These calculated values have been blurred a little, so none is exact

| Crystal | Space group | System | Theory | Eb (energy cost of separating the pair) for neutral defects [eV] |
|---|---|---|---|---|
| 4H-SiC | P63mc | Mg on Si's site next to Sc on Si's site | approximate HSE06 | 0.44 |